Machine-learning estimates, not calculations

compound  method  remark  work of separation [J/m^2]
W(110) [Im3̄m]/Nb₅Si₃(101) [I4/mcm]  estimated r²SCAN+rVV10  -  4.6
I4/mmm NbGa3(001) on Fm-3m YN(100)  estimated r²SCAN+rVV10  this method failed a lab check: work of separation  1.3
P-6m2 TaN(10-10) on I4/mcm RbN3(001)  estimated r²SCAN+rVV10  this method failed a lab check: work of separation  0.3
MnSb(101̄0) [P6₃/mmc]/ZnAl₂S₄(110) [Fd3̄m]  estimated r²SCAN+rVV10  this method failed a lab check: work of separation  0.7
Ni(100) [Fm3̄m]/ZrSi₂(010) [Cmcm]  estimated r²SCAN+rVV10  -  5
Im-3m Mo(110) on F-43m ZnS(100)  estimated r²SCAN+rVV10  this method failed a lab check: work of separation  2.5
P63/mmc NbSe2(0001) on R-3m Sr3P2O8(0001)  estimated r²SCAN+rVV10  this method failed a lab check: work of separation  0.4
LaZn(111) [Pm3̄m]/TiB₂(101̄1) [P6/mmm]  estimated r²SCAN+rVV10  -  2.7
LaSn₃(111) [Pm3̄m]/TiTc(111) [Pm3̄m]  estimated r²SCAN+rVV10  -  3
Fm-3m Cu(100) on C2/c SnNb2O6(100)  estimated r²SCAN+rVV10  this method failed a lab check: work of separation  0.9
Fm-3m HgF2(110) on Fm-3m K2O(111)  estimated r²SCAN+rVV10  -  1.1
TiC(100) [Fm3̄m]/InGaSb₂(001) [P4̄m2] [zincblende (100)]  estimated r²SCAN+rVV10  this method failed a lab check: work of separation  1.1